A fitted model's guesses for real and hypothetical materials (not first-principles results)

We ran ML-r2SCAN on H in Ru at 400 K and found that its grain-boundary segregation free energy ΔG_seg is -0.53 eV.

When a solid solution of titanium in platinum at a temperature of 450 K is calculated with ML-r2SCAN, the grain-boundary segregation free energy ΔG_seg is -0.01 eV.

When Au in Ni at 600 K is calculated with ML-r2SCAN, the grain-boundary segregation free energy ΔG_seg is -0.61 eV.

When a solid solution of iridium in aluminum at a temperature of 700 K is calculated with ML-r2SCAN, the grain-boundary segregation free energy ΔG_seg is -0.62 eV.

We ran ML-r2SCAN on a solid solution of barium in platinum at a temperature of 900 K and found that its grain-boundary segregation free energy ΔG_seg is -1.90 eV.

We ran ML-r2SCAN on a solid solution of chromium in copper at a temperature of 850 K and found that its grain-boundary segregation free energy ΔG_seg is -0.30 eV.

When a solid solution of palladium in ruthenium at a temperature of 900 K is calculated with ML-r2SCAN, the grain-boundary segregation free energy ΔG_seg is -0.37 eV.

When a solid solution of lithium in ruthenium at a temperature of 400 K is calculated with ML-r2SCAN, the grain-boundary segregation free energy ΔG_seg is -0.53 eV.

We ran ML-r2SCAN on K in Ta at 700 K and found that its grain-boundary segregation free energy ΔG_seg is -1.74 eV.

When a solid solution of tin in copper at a temperature of 400 K is calculated with ML-r2SCAN, the grain-boundary segregation free energy ΔG_seg is -0.63 eV.

When a solid solution of scandium in platinum at a temperature of 800 K is calculated with ML-r2SCAN, the grain-boundary segregation free energy ΔG_seg is -0.12 eV.

When a solid solution of magnesium in copper at a temperature of 600 K is calculated with ML-r2SCAN, the grain-boundary segregation free energy ΔG_seg is -0.46 eV.

We ran ML-r2SCAN on a solid solution of rhenium in copper at a temperature of 750 K and found that its grain-boundary segregation free energy ΔG_seg is -0.26 eV.

When a solid solution of osmium in nickel at a temperature of 750 K is calculated with ML-r2SCAN, the grain-boundary segregation free energy ΔG_seg is -0.15 eV.

We ran ML-r2SCAN on a solid solution of indium in silver at a temperature of 900 K and found that its grain-boundary segregation free energy ΔG_seg is -0.11 eV.

When Cl in hcp Co at 750 K is calculated with ML-r2SCAN, the grain-boundary segregation free energy ΔG_seg is -1.10 eV.

When In in Co at 600 K is calculated with ML-r2SCAN, the grain-boundary segregation free energy ΔG_seg is -0.68 eV.

We ran ML-r2SCAN on a solid solution of oxygen in gold at a temperature of 600 K and found that its grain-boundary segregation free energy ΔG_seg is -0.37 eV.

We ran ML-r2SCAN on a solid solution of chlorine in silver at a temperature of 650 K and found that its grain-boundary segregation free energy ΔG_seg is -0.49 eV.

When a solid solution of rhodium in copper at a temperature of 900 K is calculated with ML-r2SCAN, the grain-boundary segregation free energy ΔG_seg is -0.13 eV.

When a solid solution of nitrogen in titanium at a temperature of 600 K is calculated with ML-r2SCAN, the grain-boundary segregation free energy ΔG_seg is -0.06 eV.

When a solid solution of arsenic in nickel at a temperature of 550 K is calculated with ML-r2SCAN, the grain-boundary segregation free energy ΔG_seg is -0.64 eV.

When vanadium in hexagonal close-packed cobalt at 900 K is calculated with ML-r2SCAN, the grain-boundary segregation free energy ΔG_seg is -0.15 eV.

When a solid solution of technetium in platinum at a temperature of 900 K is calculated with ML-r2SCAN, the grain-boundary segregation free energy ΔG_seg is 0.02 eV.

We ran ML-r2SCAN on a solid solution of bismuth in copper at a temperature of 850 K and found that its grain-boundary segregation free energy ΔG_seg is -1.01 eV.

We ran ML-r2SCAN on a solid solution of strontium in copper at a temperature of 400 K and found that its grain-boundary segregation free energy ΔG_seg is -2.00 eV.

We ran ML-r2SCAN on a solid solution of titanium in copper at a temperature of 450 K and found that its grain-boundary segregation free energy ΔG_seg is -0.46 eV.

We ran ML-r2SCAN on a solid solution of zirconium in aluminum at a temperature of 400 K and found that its grain-boundary segregation free energy ΔG_seg is -0.47 eV.

When bromine in hexagonal close-packed cobalt at 650 K is calculated with ML-r2SCAN, the grain-boundary segregation free energy ΔG_seg is -1.10 eV.

When a solid solution of iridium in molybdenum at a temperature of 450 K is calculated with ML-r2SCAN, the grain-boundary segregation free energy ΔG_seg is -1.31 eV.

When a solid solution of calcium in molybdenum at a temperature of 750 K is calculated with ML-r2SCAN, the grain-boundary segregation free energy ΔG_seg is -1.45 eV.

We ran ML-r2SCAN on Mg in Ni at 750 K and found that its grain-boundary segregation free energy ΔG_seg is -0.55 eV.